Estimated by a model fitted to DFT

compound  functional  remark  result
cubic LiZn(111) deposited on cubic Li₂O(111)  ML-predicted r2SCAN+rVV10  this method failed a lab check: work of separation  ideal work of separation (W_sep) 0.59 J m⁻²
cubic Co₂FeSi(111) deposited on hexagonal Tb(101̄1)  ML-predicted r2SCAN+rVV10  -  ideal work of separation (W_sep) 3.78 J m⁻²
Pm-3m RbAu(110) on Fd-3m CoCr2O4(110)  ML-predicted r2SCAN+rVV10  -  ideal work of separation (W_sep) 1.27 J m⁻²
cubic Pt(111) deposited on cubic ZnS(100)  ML-predicted r2SCAN+rVV10  this method failed a lab check: work of separation  ideal work of separation (W_sep) 2.26 J m⁻²
Pnma PtSi(100) on P63/mmc Co(10-10)  ML-predicted r2SCAN+rVV10  -  ideal work of separation (W_sep) 3.46 J m⁻²
F-43m GaSb(111)B on R-3m TlSbTe2(0001)  ML-predicted r2SCAN+rVV10  -  ideal work of separation (W_sep) 0.54 J m⁻²
monoclinic In₂Ge₂O₇(010) deposited on trigonal ZrS₂(0001)  ML-predicted r2SCAN+rVV10  -  ideal work of separation (W_sep) 0.36 J m⁻²
cubic HgF₂(100) deposited on rhombohedral NaN₃(011̄2)  ML-predicted r2SCAN+rVV10  -  ideal work of separation (W_sep) 0.71 J m⁻²
cubic LaNi₂(111) deposited on cubic InSb(110)  ML-predicted r2SCAN+rVV10  this method failed a lab check: work of separation  ideal work of separation (W_sep) 1.82 J m⁻²
cubic PdCu₃(111) deposited on rhombohedral Sb(0001)  ML-predicted r2SCAN+rVV10  -  ideal work of separation (W_sep) 1.48 J m⁻²
rhombohedral MoS₂(0001) deposited on tetragonal Ba₂OTe(001)  ML-predicted r2SCAN+rVV10  -  ideal work of separation (W_sep) 0.36 J m⁻²
cubic Th(110) deposited on tetragonal Mo₅Ge₃(110)  ML-predicted r2SCAN+rVV10  -  ideal work of separation (W_sep) 2.92 J m⁻²
hexagonal WC(101̄0) deposited on cubic CuI(110)  ML-predicted r2SCAN+rVV10  this method failed a lab check: work of separation  ideal work of separation (W_sep) 1.16 J m⁻²
cubic ZrMo₂(110) deposited on tetragonal TiAl₃(112)  ML-predicted r2SCAN+rVV10  -  ideal work of separation (W_sep) 3.71 J m⁻²
Sr(001)/OsB₂(110) (ruthenium diboride structure) interface  ML-predicted r2SCAN+rVV10  this method has passed no lab check, and failed one on pairs that react  separation work 2.06 J m⁻²
Fm-3m Pd(111) on C2/c BiO2(11-1)  ML-predicted r2SCAN+rVV10  this method failed a lab check: work of separation  ideal work of separation (W_sep) 1.52 J m⁻²
Ca(001) on Al2SiO5(001) (andalusite structure)  ML-predicted r2SCAN+rVV10  this method failed a lab check: a work of adhesion's change between two substrates  separation work 1.76 J m⁻²
cubic VIr₃(111) deposited on hexagonal Re(101̄0)  ML-predicted r2SCAN+rVV10  -  ideal work of separation (W_sep) 6.22 J m⁻²
Ti(0001)/HfO₂(1̄11) (baddeleyite structure) interface  ML-predicted r2SCAN+rVV10  this method failed a lab check: a work of adhesion's change between two substrates  separation work 2.55 J m⁻²
tetragonal TaRu(110) deposited on cubic InP(110)  ML-predicted r2SCAN+rVV10  this method failed a lab check: work of separation  ideal work of separation (W_sep) 2.75 J m⁻²
cubic TmAu(110) deposited on tetragonal AgInSe₂(101)  ML-predicted r2SCAN+rVV10  this method failed a lab check: work of separation  ideal work of separation (W_sep) 1.79 J m⁻²
cubic PdAs₂(110) deposited on orthorhombic TaB(010)  ML-predicted r2SCAN+rVV10  -  ideal work of separation (W_sep) 3.58 J m⁻²
Cmcm Pd3S(110) on Fd-3m Bi2Sn2O7(110)  ML-predicted r2SCAN+rVV10  this method failed a lab check: work of separation  ideal work of separation (W_sep) 0.78 J m⁻²
tetragonal MnO₂(110) deposited on orthorhombic RuP₂(101)  ML-predicted r2SCAN+rVV10  -  ideal work of separation (W_sep) 2.25 J m⁻²
orthorhombic HfSi₂(021) deposited on monoclinic ZrSe₃(001)  ML-predicted r2SCAN+rVV10  this method failed a lab check: work of separation  ideal work of separation (W_sep) 0.75 J m⁻²
cubic HfRu(110) deposited on cubic GaN(100)  ML-predicted r2SCAN+rVV10  this method failed a lab check: work of separation  ideal work of separation (W_sep) 4.9 J m⁻²
Pnma NiGe(001) on Pm-3m Cu3Au(100)  ML-predicted r2SCAN+rVV10  -  ideal work of separation (W_sep) 2.92 J m⁻²
tetragonal SnO₂(100) deposited on orthorhombic RuAl₂(111)  ML-predicted r2SCAN+rVV10  -  ideal work of separation (W_sep) 2.1 J m⁻²
hexagonal K₃Sb(101̄0) deposited on trigonal HfS₂(0001)  ML-predicted r2SCAN+rVV10  -  ideal work of separation (W_sep) 0.49 J m⁻²
Li(110)/TaN-terminated Ta₂N(101̄1) (ε-Fe2N structure) interface  ML-predicted r2SCAN+rVV10  this method has passed no lab check, and failed one on pairs that react  separation work 2.13 J m⁻²
Zn(0001) on YF3(111) (β-YF3 structure)  ML-predicted r2SCAN+rVV10  this method failed a lab check: a work of adhesion's change between two substrates  separation work 0.35 J m⁻²
Sr(111)/RuSi(110) (caesium chloride structure) interface  ML-predicted r2SCAN+rVV10  this method has passed no lab check, and failed one on pairs that react  separation work 1.92 J m⁻²